Estimated by a model fitted to DFT

According to ML-predicted HSE06, Fe on Hf's site next to Ta on Hf's site in HfZrO4 (Pc) (an ordered alloy) (remark: shallow levels aren't counted) has a transition level above valence band (+2/+1) of 0.61 eV.
According to estimated HSE06, the Re_Si-Na_i complex in α-quartz SiO2 (P3221) (remark: shallow levels aren't counted) has a thermodynamic charge transition level (+3/+2) from the valence band of 1.3 eV.
According to ML-HSE06, Sr on Ga's site next to Ti on Ga's site in alpha-GaN (remark: shallow levels aren't counted) has a +1/0 ionization level above the VBM of 0.31 eV.
At the ML-HSE06 level, the Cd_Hf-Cu_i complex in baddeleyite-type HfO2 (remark: shallow levels aren't counted) shows a ε(-1/-3) − E_V of 5.25 eV.
According to surrogate HSE06 hybrid DFT, the complex formed by a vanadium-on-C substitution and a Be-on-C substitution in 4H-SiC (remark: shallow levels aren't counted) has an E(+/2+) - E_VBM of 0.12 eV.
At the estimated HSE06 level, one Zn atom in an interstitial position paired with P at a site normally held by O at nearest-neighbour distance in wurtzite ZnO (remark: shallow levels aren't counted) shows a +2/+1 level relative to the VBM of 0.45 eV.